Estimates, from a fitted model

Columns: ML-estimated melting temperature [K]; ML-estimated bulk modulus [GPa]; ML-estimated Debye temperature θ_D [K]; ML-estimated atomic volume [Å³/atom]
Br11H2Sb3 364 11.1 120 30.4
Cs15Li3Ga2F24 870 24.4 190 21.6
KSeCP 594 14.4 170 26.2
ErI2 1115 20.7 130 35.7
Pr26Ru8O9 1349 81 200 22.9
La6HoScO12 2324 132 400 16.40
LiFeBr4 595 15.4 160 27.1
Fe5Ga3O12 1727 190 590 10.47
Rb3Si 604 7.8 110 53.1
GdS0.9063Te0.1007O0.015 2390 98 260 22.4
ZrAu2 1910 157 220 18.28
As2Rh3TeSe 1266 118 270 17.87
Ti2Mg 1427 78 420 18.93
Al0.17Ga0.83As 1430 75 340 22.6
YbZrFePd3 1332 134 230 17.26
PrDyP2 2439 89 340 23.9